Machine-learning estimates, not calculations

Crystal  Symmetry  System  Functional  Remark  Result
Cu2O  Pn-3m  C on O's site next to interstitial H  estimated HSE06  -  binding energy (> 0 is attractive) for Fermi level in the middle of the gap 1.33 eV
beta-Si3N4  P6_3/m  boron–gallium complex (B_Si–Ga_Si)  ML-HSE06  -  binding energy (> 0 is attractive) for B_Si (q = -1) + Ga_Si (q = -1) -> (B_Si-Ga_Si) (q = -2) -0.53 eV
monoclinic ZrO2  P2_1/c  carbon–oxygen complex (C_O–O_i)  ML-estimated HSE06  shallow levels aren't counted  transition level ε(0/2-) measured from the VBM 3.73 eV
α-quartz SiO2  P3_221  yttrium–vacancy complex (Y_Si–V_Si)  estimated HSE06  -  binding energy (> 0 is attractive) for Fermi level at the valence band maximum 3.89 eV
cubic Sc2O3  -  chlorine–iodine complex (Cl_O–I_O)  ML-HSE06  -  binding energy (> 0 is attractive) for Cl_O (q = +1) + I_O (q = +2) -> (Cl_O-I_O) (q = +3) 0.06 eV
diamond cubic Si  Fd-3m  C on Si's site next to interstitial vanadium (V, which isn't a vacancy)  surrogate HSE06  -  binding energy (> 0 is attractive) for C_Si (q = 0) + vanadium_i (q = +2) -> (C_Si-vanadium_i) (q = +2) -0.03 eV
rock-salt MgO  -  beryllium–carbon complex (Be_Mg–C_i)  ML-predicted HSE06  shallow levels aren't counted  transition level ε(0/1-) measured from the VBM 4.9 eV
alpha-GaN  -  zinc–nickel complex (Zn_Ga–Ni_i)  ML-HSE06  -  binding energy (> 0 is attractive) for Fermi level at the conduction band minimum 0.34 eV
TiO2  P4_2/mnm  oxygen-vacancy-assisted migration of oxygen-site phosphorus, rutile, +1 charge state  ML-r²SCAN  -  migration barrier 1.69 eV
4H-SiC  -  beryllium–lithium complex (Be_Si–Li_i)  ML-HSE06  -  binding energy (> 0 is attractive) for Fermi level at the conduction band minimum 2.03 eV
SnO  P4/nmm  Be migration by the interstitial mechanism, tetragonal, charge +2  ML-predicted r²SCAN  -  migration barrier 0.73 eV
hafnon (HfSiO4)  -  niobium–tellurium complex (Nb_Si–Te_O)  surrogate HSE06  shallow levels aren't counted  transition level ε(2+/1+) measured from the VBM 1.58 eV